None of the values below was calculated or measured; each is a machine-learned estimate of what the named method would yield. Some random noise has been added.

The surrogate HSE data give the neutral complex binding energy for the Zr-on-Mo substitution adjacent to one Cr atom adsorbed on the sheet in single-layer MoSe<sub>2</sub> as about 1.15 eV.
Method: surrogate HSE; property: complex binding energy (positive means attraction) for neutral defects; structure: Cl_O-Zrᵢ in cuprite (dicopper oxide); value: 0.9 eV.
Density functional theory with surrogate HSE puts the binding energy (positive if they attract) (between neutral defects) for a vacancy of Al next to B on Al's site in theta-Al2O3 (C2/m) at 1.33 eV.
Here the binding energy of the complex (neutral pair from neutral constituents, positive if bound) for a complex of interstitial nitrogen and interstitial carbon (N_i–C_i) in hexagonal La2O3 (P-3m1) is given by surrogate HSE as about 3.4 eV.
Surrogate HSE | substitutional Si on the Se site directly beside the P_Se substitutional defect in single-layer WSe<sub>2</sub> | neutral-pair binding energy | 0.87 eV
For the complex formed by interstitial Mn and substitutional As on the O site in fluorite CeO2, we find the surrogate HSE E_bind for neutral pair from neutral constituents (positive = bound) to be 2.1 eV.
The surrogate HSE prediction for the complex binding energy for neutral pair from neutral constituents (energy released on pairing) of F on O's site next to interstitial Mn in β-Ga2O3 (C2/m) is -0.7 eV.
For Te on N's site next to interstitial Hf in wurtzite GaN (P63mc), the binding energy Eb (isolated defects minus complex) for neutral pair from neutral constituents at the surrogate HSE level of theory is -0.5 eV.
